Surrogate-model predictions

Compound; Method; Remark; Work of separation W_sep [J m-2]
NbB(010) on a NiSb(10-10) substrate; ML-predicted r2SCAN+rVV10; -; 2.93
TiH2(101) on an YbSi2(10-11) substrate; ML-predicted r2SCAN+rVV10; -; 1.67
SrSn(001) on a ScAlN2(100) [wurtzite (11-20)] substrate; ML-predicted r2SCAN+rVV10; this method failed a lab check: work of separation; 1.03
Fddd TiGe2(010) on R-3m Sb2Te3(0001); ML-predicted r2SCAN+rVV10; this method failed a lab check: work of separation; 0.59
cubic TaN(100) on a TiGe2(010) substrate; ML-predicted r2SCAN+rVV10; -; 2.07
ScRh3(100) on an ErMg(111) substrate; ML-predicted r2SCAN+rVV10; -; 4.07
GaF3(01-12) on a CaMgC2O6(10-14) substrate; ML-predicted r2SCAN+rVV10; -; 0.69
CuInO2(01-12) on a CaGa2As2(11-20) substrate; ML-predicted r2SCAN+rVV10; -; 1.43
LaGa2(10-12) on a NbSe2(0001) substrate; ML-predicted r2SCAN+rVV10; -; 1.6
CsBr(110) on a CuInSe2(103) substrate; ML-predicted r2SCAN+rVV10; -; 0.24
Ir(111) bonded to V-terminated V2AlC(0001); ML-predicted r2SCAN+rVV10; this method has passed no lab check, and failed one on pairs that react; 6.29
Zn(0001) on a SrMoO4(101) substrate; ML-predicted r2SCAN+rVV10; this method failed a lab check: work of separation; 0.55